Rb2SbHI6 [P-4m2]; ML-r²SCAN+rVV10 shifted to the HSE06 gap; coefficient of direct absorption for 589 nm light: 0.1 per μm
Ba2N3Nb [Cmcm]; ML-r²SCAN shifted to the HSE06 gap; coefficient of direct absorption for 589 nm light: 0.7 per μm
C14H12INO3S [P-1]; ML-r²SCAN+rVV10 shifted to the HSE06 gap; coefficient of direct absorption for 589 nm light: 0.0 per μm
Mg3PbSe4 [Pmmm]; ML-r²SCAN+rVV10 shifted to the HSE06 gap; coefficient of direct absorption for 589 nm light: 0.7 per μm
At2Ga4Ni2Sn3Tc2 [P21/c]; ML-r²SCAN+rVV10 shifted to the HSE06 gap; coefficient of direct absorption for 589 nm light: 34.2 per μm
CaCo2O8Sb2 [P21]; ML-r²SCAN+U shifted to the HSE06 gap; coefficient of direct absorption for 589 nm light: 0.0 per μm
half-Heusler AlGeLi; ML-r²SCAN shifted to the HSE06 gap; coefficient of direct absorption for 589 nm light: 2.0 per μm
NpRb3S6Sr2 [C2/m]; ML-r²SCAN+rVV10 shifted to the HSE06 gap; coefficient of direct absorption for 589 nm light: 0.1 per μm
BeLa2O4 [C2/c]; ML-r²SCAN shifted to the HSE06 gap; coefficient of direct absorption for 589 nm light: 0.0 per μm
H2ILiS [Pmma]; ML-r²SCAN+rVV10 shifted to the HSE06 gap; coefficient of direct absorption for 589 nm light: 0.0 per μm
O37Re6Sr16 [C2/m]; ML-r²SCAN shifted to the HSE06 gap; coefficient of direct absorption for 589 nm light: 0.0 per μm
S6Sr [Pbca]; ML-r²SCAN+rVV10 shifted to the HSE06 gap; coefficient of direct absorption for 589 nm light: 0.0 per μm